CsSrInTe2S6 (P1) by ML-r2SCAN+rVV10 → effective hole mass 1.6 m_0
Ce2Ir12P7 (P-6), (0001)-oriented surface by ML-DFT (r2SCAN) → surface energy γ 1.6 J/m^2
CaMg4Al2 (P4_2/mnm) by ML-DFT (r2SCAN) → compression modulus 43 GPa
KLiMgSiS4 (Pc), (010)-oriented surface by ML-r2SCAN+rVV10 → surface energy γ 0.4 J/m^2
β-Al0.25In0.5Ga1.25O3/β-Al0.75Ga1.25O3 on β-Al0.5In0.25Ga1.25O3(010) by an ML model of a dielectric-dependent hybrid+SOC (remark: this method failed a lab check) → valence band offset ΔEv (positive if lower in β-Al0.75Ga1.25O3) 0.1 eV
Ga2GeS5 (P2_1) by ML-r2SCAN+rVV10 → predicted band-gap energy 2.3 eV
Ca4Cu(SO4)2(OH)6 (P-1) by ML-hybrid DFT (HSE06) → high-frequency relative permittivity 2.7
pure-silica zeolite A (SiO2), Nb_Si center by an ML model of the study of a defect (r2SCAN, against HSE06's band edges) (remark: further charges may be stable) → E_f(defect) at EF = (EV + EC)/2 for the most favorable chemical potentials 2.2 eV